We used a machine-learned model to estimate what the named method would give for every value below; these are not calculations or measurements. Some random noise has been added.

Checked the ML-estimated r2SCAN interface segregation energy (referenced to the dopant inside the semiconductor, negative if the best interface site attracts it) for a substitutional Si atom located at the Ge(001)/Sc3Si5 boundary (remark: an idealized interface) and got 0.1 eV.
Note on the O_i defect at the interface of Ge(111) with an overlayer of VRh (remark: an idealized interface): interfacial segregation energy with ML-estimated r2SCAN is about -0.9 eV.
The ML-estimated r2SCAN number for the minimum segregation energy (interface minus semiconductor interior, at the most favourable site) of Sb on a host lattice site at the interface of Ta2Si (CuAl2 type) on SiGe(001) (remark: an idealized interface) is -0.9 eV.
If you need the interfacial dopant segregation energy for an interstitial H atom at the interface that Si(110) forms with GdSi2 (remark: an idealized interface), ML-estimated r2SCAN gives -1.51 eV.
With the ML-estimated r2SCAN functional, the energy of segregation (dopant at the optimal interface site minus dopant in the semiconductor) for one Pt atom in an interstitial position placed at the CoSi2-on-SiGe(001) interface (remark: an idealized interface) works out to -2.71 eV.
Question: For a single Co interstitial at the Na (bcc)/Si(110) interface (remark: an idealized interface), what is the segregation energy (energy change on moving the dopant from inside the semiconductor to its most stable interface site) in ML-estimated r2SCAN? Answer: -2.1 eV.
